Within ML-PBEsol+U, Cu4IrO6 (R-3c, no. 167) (remark: without LO-TO splitting) is found to have a highest zone-center phonon of 641 cm-1.
Within ML-r2SCAN meta-GGA, RbGaSeS (I212121, no. 24) is found to have a mean linear thermal expansion at 300 K of 23 ppm/K.
Within ML-r²SCAN+rVV10, the B2O3(01−11)–Y(0001) interface (remark: this method failed a lab check) is found to have a work of separation of 1.2 J/m².
monolayer Bi2Te3 on Zn(0001) was studied in ML-r²SCAN+rVV10 with HSE06 band edges (remark: this method failed a lab check), where its electron barrier equals -0.7 eV.
Within an ML model of the study of adsorption in HSE06+D4 (starting from r²SCAN's structures), a (110) slab of Zr4W3Re9 (Pm-3m, no. 221) is found to have an adsorption energy of O by HSE06+D4 of -2.4 eV.
Within ML-r2SCAN meta-GGA, Ba8Nb36Sn2BiP21 (C2/m, no. 12) is found to have a plasma frequency of 1.8 eV.
TiFeW2C4 (P-3m1, no. 164) was studied in ML-r2SCAN meta-GGA, where its formation energy equals -0.2 eV/atom.
the Ar(100) (Fm-3m)/ZnO(11-20) (P63mc) interface was studied in ML-r²SCAN+rVV10 (remark: this method failed a lab check), where its work of separation equals 0.2 J/m².
W3Ga on amorphous ZrO2 was studied in ML-r2SCAN meta-GGA (remark: a learned potential made the glass), where its unrelaxed work of separation equals 1.6 J/m².
a MgF2(100) (P42/mnm)/BaZrO3(110) (Pm-3m) heterostructure was studied in ML-r²SCAN+rVV10 with HSE06 band edges, where its valence offset (film less substrate) equals -3.2 eV.
Within ML-r2SCAN meta-GGA, amorphous W46Cu26N21Hf7 (remark: a learned potential made the glass) is found to have a density of 14.4 g/cm³.
Cmcm MgTi2O5(001) on Fd-3m C(111) was studied in ML-r²SCAN+rVV10 with HSE06 band edges, where its valence offset (film less substrate) equals -1.3 eV.
A neutral O vacancy in Cu3ScO6 (P63mc) (O-rich) was studied in ML-r²SCAN+rVV10, where its formation energy equals 0.8 eV.
amorphous Ta2O5-MgO (49.3 mol% Ta2O5, balance MgO) was studied in an ML model of a learned potential, where its density equals 6.1 g/cm³.
Within ML-r2SCAN meta-GGA, Sr7H12At2 (P-6, no. 174) is found to have a predicted band gap of 3.9 eV.
Within ML-r2SCAN meta-GGA, a (111) slab of Zr3CrN6 (Ia-3, no. 206) is found to have an ionization potential of 5.1 eV.